# Values estimated by a neural network for materials that may not exist

According to ML-r2SCAN, Mo2 Nb2 W3 [C2/m] has a ρ × λ (best axis) of 9 ×10⁻¹⁶ Ω m². At the ML-GW (G₀W₀@r2SCAN) level, F6 K2 Pt1 [Fm-3m] shows a predicted minimum direct band gap of 6.9 eV. According to ML-r2SCAN+rVV10, As15 Cu16 Pt1 S24 Se8 [P1] has a total magnetic moment per atom of 0.00 μ_B/atom. At the ML-r2SCAN level, Al15 Co16 Si1 [P2/c] shows a maximum on-site magnetic moment of 0.8 Bohr magnetons. According to ML-r2SCAN+rVV10 with HSE06 band edges, P-3m1 SnS2(0001) on P63/mmc Mg3BN3(10-12) has a band offset CBM(SnS2) − CBM(Mg3BN3) of -1.5 eV. At the ML-r2SCAN+rVV10 shifted to the HSE06 gap level, H2 O2 Sr1 [P-3m1] shows a direct contribution to the absorption coefficient at 589 nm of 0 per μm. According to ML-r2SCAN+U, H1 Na1 Ni1 O7 P2 [P3] has a volume of 11 A^3/atom. According to ML-r2SCAN + spin-orbit coupling, Bi1 Li1 P2 S6 [P-1] has a spin-splitting parameter α of the conduction band of 0.000 eV Å.